Approximate values from a learned model for possibly hypothetical materials

When a hexagonal NbAu2(10-11)/zinc-blende ZnTe(100) stack, coincidence cell 2 is calculated with ML-r2SCAN+rVV10 with HSE06 band edges (remark: this method failed a lab check), the Schottky barrier height for electrons is 1.45 eV.